| crystal | space group | method | imaginary part of the dielectric constant due to interband transitions at 1.5 eV |
|---|---|---|---|
| SrIn2Zn intermetallic | R-3m, no. 166 | ML-r2SCAN meta-GGA | 30 |
| Ba8MgIr2Rh2 intermetallic | I41/a, no. 88 | ML-r2SCAN meta-GGA | 16 |